To the reader: each result here is what a machine-learned model estimates the named functional would give, not a calculation or measurement. Some random noise has been added.

In the surrogate r2SCAN+rVV10 description of a layer of bismuth(0001) on a substrate of Ti-ended titanium diboride (0001) with sulfur at an areal density of 13.4 nm^-2 sandwiched between them (remark: this method has passed no lab check, and failed one on pairs that react), the relaxed separation work is 0.8 J m-2.
We report the surrogate r2SCAN+rVV10 relaxed work of adhesion for the cobalt(0001)/PtCoO2(01-12) interface after the addition of sulfur impurities at 4.3e14 cm⁻² (remark: this method has passed no lab check, and failed one on pairs that react) as about 1.18 J m-2.
The relaxed separation energy per unit area obtained with surrogate r2SCAN+rVV10 for the potassium(110)/titanium monosilicide (001) stack with 7.1 carbon atoms per square nanometre between the layers (remark: this method has passed no lab check, and failed one on pairs that react) is 1.1 J m-2.
The short answer is that the surrogate r²SCAN work of adhesion (energy per area to part the interface into relaxed surfaces, leaving the impurity where the energy is lower) for a film of copper(111) on BaO-ended barium zirconate (001) with boron at a coverage of 0.15 ML at the interface (remark: not checked against measurements) is 1.82 J m-2.
